Machine-learning estimates, not calculations

Calculations on Mg on Hf's site next to Se on O's site in HfO2 (Pca21) with estimated HSE06 hybrid DFT (remark: shallow levels aren't counted) yield a (2-/0) transition level above the valence band of 2.42 eV.
Calculations on tellurium hopping between interstitial positions in tetragonal OSn (q = 0) with estimated r2SCAN meta-GGA yield a migration barrier of 0.66 eV.
Calculations on Na on Ga's site next to P on O's site in β-Ga2O3 (C2/m) with ML-estimated HSE06 hybrid DFT yield a complex binding energy (energy cost of separating the pair) for Fermi level in the middle of the gap of 2.49 eV.
With ML-predicted r2SCAN meta-GGA, we obtain for Mo migration by the interstitial mechanism in Al2O3 (C2/m) (θ-phase, charge +4) a migration barrier of 1.67 eV.
Calculations on the Pd_C–Al_C pair in cubic diamond (C) with ML-HSE06 hybrid DFT yield a complex binding energy (energy cost of separating the pair) for Fermi level in the middle of the gap of 1.26 eV.
Calculations on La on Zr's site next to interstitial Cu in HfZrO4 (Pc) (an ordered alloy) with ML-HSE06 hybrid DFT yield a complex binding energy (energy cost of separating the pair) for Fermi level in the middle of the gap of 0.33 eV.
With surrogate HSE06 hybrid DFT, we obtain for the K_Ga–Ge_Ga pair in wurtzite GaN (P63mc, #186) a complex binding energy (energy cost of separating the pair) for Fermi level in the middle of the gap of 1.02 eV.
Calculations on diffusion of the C_O-V_O complex in α-quartz GeO2 (q = +2) with surrogate r2SCAN meta-GGA yield a migration barrier of 2.85 eV.
Calculations on the Ta_Zn–P_Te pair in cubic TeZn (F-43m, #216) with ML-predicted HSE06 hybrid DFT yield a complex binding energy (energy cost of separating the pair) for P_Te^{-} + Ta_Zn^{+} ⇌ (P_Te-Ta_Zn)^{0} of 0.62 eV.
Calculations on diffusion of the Ru_Si-V_Si complex in diamond-cubic Si (q = -2) with estimated r2SCAN meta-GGA yield a migration barrier of 1.76 eV.
Calculations on the S_As–Mg_Al pair in zinc-blende AlAs (F-43m, #216) with surrogate HSE06 hybrid DFT yield a complex binding energy (energy cost of separating the pair) for neutral defects of 2.96 eV.
With estimated HSE06 hybrid DFT, we obtain for C on B's site next to Cu on B's site in hexagonal BN (remark: shallow levels aren't counted) a (-/0) acceptor level above the valence band of 2.21 eV.
With estimated HSE06 hybrid DFT, we obtain for the Fe_i–V_W pair in 2H-S2W (remark: shallow levels aren't counted) a (-/0) acceptor level above the valence band of 0.51 eV.
Calculations on tellurium hopping between interstitial positions in α-quartz O2Si (q = 0) with surrogate HSE06 hybrid DFT yield a migration barrier of 0.61 eV.
Calculations on the Fe_i–V_C pair in 4H-CSi (P63mc, #186) with estimated HSE06 hybrid DFT yield a complex binding energy (energy cost of separating the pair) for neutral defects of 2.86 eV.
Calculations on the V_Cu–Nb_Cu pair in cubic Cu2O (Pn-3m, #224) with ML-estimated HSE06 hybrid DFT yield a complex binding energy (energy cost of separating the pair) for Nb_Cu^{2+} + V_Cu^{-} ⇌ (Nb_Cu-V_Cu)^{+} of 1.48 eV.
Calculations on the Fe_i–Ge_Si pair in β-N4Si3 with ML-predicted HSE06 hybrid DFT yield a complex binding energy (energy cost of separating the pair) for Ge_Si^{0} + Fe_i^{0} ⇌ (Ge_Si-Fe_i)^{0} of 0.31 eV.
With estimated HSE06 hybrid DFT, we obtain for the In_W–In_W pair in 2H-Se2W (P63/mmc, #194) (remark: shallow levels aren't counted) a (4-/3-) transition level above the valence band of 1.34 eV.
With estimated HSE06 hybrid DFT, we obtain for the Co_i–V_As pair in zinc-blende AsGa a complex binding energy (energy cost of separating the pair) for V_As^{-} + Co_i^{+} + e⁻ ⇌ (V_As-Co_i)^{-} of 1.29 eV.
With ML-HSE06 hybrid DFT, we obtain for the Zr_In–Sb_Zn pair in monoclinic GaInO4Zn (P2/m, #10) (alloy in an ordered configuration) a complex binding energy (energy cost of separating the pair) for neutral defects of -0.14 eV.
With estimated HSE06 hybrid DFT, we obtain for the Pt_Ge–C_Ge pair in α-Ge a complex binding energy (energy cost of separating the pair) for neutral defects of 0.45 eV.
With ML-HSE06 hybrid DFT, we obtain for Ag on Zn's site next to Ga on Zn's site in zinc-blende ZnS (F-43m) (remark: shallow levels aren't counted) a (0/+) donor level above the valence band of 0.25 eV.
Calculations on the C_i–Be_i pair in hexagonal La2O3 with ML-estimated HSE06 hybrid DFT (remark: shallow levels aren't counted) yield a (0/2+) transition level above the valence band of 3.08 eV.
Calculations on the N_i–F_O pair in monoclinic O2Zr with estimated HSE06 hybrid DFT yield a complex binding energy (energy cost of separating the pair) for neutral defects of 3 eV.